Estimates for ideal, clean interfaces

1. Fm-3m LaSe(100) on I4/mmm In(110): estimated r2SCAN+rVV10 work of separation 1.1 J/m²
2. hexagonal GaS(0001) with a trigonal Ag2F(01-11) overlayer: estimated r2SCAN+rVV10 (remark: this method failed a lab check: work of separation) work of separation 0.5 J/m²
3. cubic CaTe(100) with a tetragonal Y2BiO2(001) overlayer: estimated r2SCAN+rVV10 (remark: this method failed a lab check: work of separation) work of separation 0.8 J/m²
4. orthorhombic V3B4(110) with a cubic BaMoO3(100) overlayer: estimated r2SCAN+rVV10 work of separation 3.1 J/m²
5. P6222 NbSi2(0001) on P63/mmc WB2(0001): estimated r2SCAN+rVV10 work of separation 5.2 J/m²
6. rhombohedral Ba2BiSbO6(01-12) with a L12 VRh3(100) overlayer: estimated r2SCAN+rVV10 (remark: this method failed a lab check: work of separation) work of separation 1.2 J/m²
7. cubic MgAu(111) with a hexagonal Ta5N6(0001) overlayer: estimated r2SCAN+rVV10 work of separation 2.1 J/m²
8. monoclinic AlGa3N4(010) [wurtzite (11-20)] with a hexagonal SrAg5(0001) overlayer: estimated r2SCAN+rVV10 (remark: this method failed a lab check: work of separation) work of separation 1.4 J/m²
9. hexagonal NbAu2(10-10) with a pyrite-type PdSb2(111) overlayer: estimated r2SCAN+rVV10 work of separation 3.2 J/m²
10. orthorhombic K2Se3(010) with a cubic FeNi3(100) overlayer: estimated r2SCAN+rVV10 (remark: this method failed a lab check: work of separation) work of separation 2.6 J/m²
11. bcc Cr(100) with a cubic CoSi(110) overlayer: estimated r2SCAN+rVV10 work of separation 3.7 J/m²
12. tetragonal CdSnP2(100) with a NaCl-type ThGe(100) overlayer: estimated r2SCAN+rVV10 (remark: this method failed a lab check: work of separation) work of separation 1.4 J/m²
13. cubic BP(111)A with an orthorhombic Pd7Se4(110) overlayer: estimated r2SCAN+rVV10 (remark: this method failed a lab check: work of separation) work of separation 2.6 J/m²
14. tetragonal MgH2(100) with a cubic KMgF3(100) overlayer: estimated r2SCAN+rVV10 work of separation 0.5 J/m²
15. orthorhombic Cs2P3(111) with a fcc Ag(111) overlayer: estimated r2SCAN+rVV10 (remark: this method failed a lab check: work of separation) work of separation 0.5 J/m²
16. hcp Os(10-11) with a cubic TmAu(110) overlayer: estimated r2SCAN+rVV10 work of separation 4 J/m²
17. hexagonal NbN(10-10) with a bcc Cr(110) overlayer: estimated r2SCAN+rVV10 work of separation 4.3 J/m²
18. P-6m2 WN(10-10) on Fm-3m Cu(110): estimated r2SCAN+rVV10 work of separation 2 J/m²
19. monoclinic La2Si2O7(011) with a zinc-blende BeTe(110) overlayer: estimated r2SCAN+rVV10 work of separation 0.7 J/m²
20. cubic CdTe(110) with an orthorhombic InS(010) overlayer: estimated r2SCAN+rVV10 work of separation 0.5 J/m²
21. orthorhombic SrH2(011) with a tetragonal Ta3B2(100) overlayer: estimated r2SCAN+rVV10 (remark: this method failed a lab check: work of separation) work of separation 2.4 J/m²
22. cubic AgBr(100) with an orthorhombic InS(100) overlayer: estimated r2SCAN+rVV10 work of separation 0.4 J/m²
23. orthorhombic Cr3C2(101) with a tetragonal Nb3B2(111) overlayer: estimated r2SCAN+rVV10 work of separation 5.1 J/m²
24. monoclinic Sr2B2O5(101) with a fcc Rh(111) overlayer: estimated r2SCAN+rVV10 (remark: this method failed a lab check: work of separation) work of separation 0.7 J/m²
25. B2 PrMg(100) with a MAX-phase Zr2InN(0001) overlayer: estimated r2SCAN+rVV10 work of separation 2.3 J/m²
26. Pm-3m ScAl3(111) on I-42d SiO2(101): estimated r2SCAN+rVV10 (remark: this method failed a lab check: work of separation) work of separation 2.1 J/m²
27. B2 TiRe(100) with a hexagonal Nb2AlC(0001) overlayer: estimated r2SCAN+rVV10 work of separation 5.7 J/m²
28. Ga(010)/HfGeO4(001) interface: estimated r2SCAN+rVV10 (remark: this method failed a lab check: a work of adhesion's change between two substrates) work of separation 0.7 J/m²
29. tetragonal PrSF(001) with a cubic Co2MnSi(111) overlayer: estimated r2SCAN+rVV10 (remark: this method failed a lab check: work of separation) work of separation 2 J/m²
30. rhombohedral SrSn2As2(0001) with a B2 ErMg(100) overlayer: estimated r2SCAN+rVV10 work of separation 1.8 J/m²
31. xenotime TbPO4(110) with an orthorhombic CrB(021) overlayer: estimated r2SCAN+rVV10 (remark: this method failed a lab check: work of separation) work of separation 1.7 J/m²
32. tetragonal MgF2(110) with a cubic HfPdSn(100) overlayer: estimated r2SCAN+rVV10 work of separation 0.8 J/m²